# Machine-learning estimates for possibly hypothetical materials (not simulated directly)

ML-r²SCAN+rVV10 run on Y3Pt2In3 (P-62m) finished: plasma frequency = 4.25 eV
ML-r2SCAN run on Ti2NbTc3 (100) (Cmmm) finished: work function = 4.53 eV
ML-r²SCAN+rVV10 run on 2L-Bi2TeSe2 (remark: this method failed a lab check) finished: work of separation = 0.291 J/m²
ML-HSE06 run on glassy Si0.84Ti0.11Ta0.05O1.21N0.544 (remark: a learned potential made the glass) finished: predicted gap with tail states = 3.15 eV
ML-r²SCAN with HSE06's shift run on glassy Ge8As84P8 (remark: a learned potential made the glass; this method failed a lab check) finished: predicted Tauc gap = 0.89 eV
ML-r2SCAN run on glassy (SiO2)0.467(MgO)0.422(Sc2O3)0.111 (remark: a learned potential made the glass) finished: formation energy = -3.08 eV/atom
an ML model of a dielectric-dependent hybrid + spin-orbit coupling run on LaAlxSc1−xO3 (x = 0.75)/BaxPb1−xSnO3 (x = 0.5) heterostructure (substrate: KTaO3(001)) (remark: this method failed a lab check) finished: hole barrier from the first layer into the second = -0.10 eV
ML-r²SCAN+rVV10 with HSE06 band edges run on tetragonal Ga2Te5(101) on top of cubic Si(110), coincidence cell 2 finished: valence offset (film less substrate) = -0.29 eV
ML-r²SCAN with HSE06 band edges run on CdGa4As4S (R3m), O(As) defect, at the defect's most favorable μ limit (remark: further charges may be stable) finished: formation energy with Fermi level in mid gap = 1.92 eV
ML-r²SCAN+rVV10 run on 2L-KC3H3S3 (remark: this method failed a lab check) finished: work of separation = 0.219 J/m²
an ML model of a dielectric-dependent hybrid + spin-orbit coupling run on Ba0.5Pb0.5Hf0.75Sn0.25O3/PbHfO3 heterostructure (substrate: GdScO3(001)) (remark: this method failed a lab check) finished: electron barrier from the first layer into the second = -0.55 eV
ML-r2SCAN run on KTlSb4Te (R-3m) finished: energy of formation = -0.27 eV/atom